Estimates, from a fitted model

Columns: ML-estimated volume per atom [Å³/atom]; ML-estimated bulk modulus [GPa]; ML-estimated Debye temperature [K]
TiIr<sub>2</sub>C<sub>5</sub>Cl<sub>6</sub>O<sub>5</sub> | 21.6 11.6 166
ZrNiB4 | 8.98 216 754
NaTiH<sub>2</sub>S<sub>2</sub>O<sub>9</sub> | 11.40 36.7 434
Sr2S0.2Se1.8O7 | 14.92 58 327
P<sub>2</sub>GeAg<sub>2</sub>O<sub>8</sub> | 12.25 77 375
YCrW<sub>0.95</sub>Sb<sub>0.05</sub>O<sub>6</sub> | 11.53 166 494
Ca<sub>0.5</sub>La<sub>0.5</sub>CoAsHO<sub>5</sub> | 11.78 99 423
PO<sub>2</sub>Cl | 18.91 12.3 227
TiPd<sub>8</sub> | 14.66 192 301
AlAgGeS4 | 21.9 41.9 270
La5In4Au2 | 28.7 60 193
Tb2MnBeO6 | 10.56 186 499
Rb4SrIrO2F6 | 18.77 39.0 235
PIF<sub>12</sub> | 14.39 10.6 188
BrK<sub>2</sub>O<sub>2</sub>Yb | 21.2 42.9 257
Co<sub>2</sub>InO<sub>6</sub>Sc | 10.10 201 522
BBaBr5 | 31.9 14.8 135
CsNbTl2S4 | 30.2 19.6 135
Au<sub>3</sub>SnIn<sub>7</sub> | 23.1 66 162
SmRuAl (Pnma) | 19.47 104 256
CaP6Cl10 | 27.4 12.2 182
RbBS<sub>4</sub>I<sub>4</sub>O<sub>12</sub> | 20.5 15.1 188
BaFe<sub>2</sub>NiO<sub>5</sub> | 12.95 111 395
Ca<sub>3</sub>In<sub>2</sub>Ge<sub>3</sub>O<sub>12</sub> | 12.41 135 509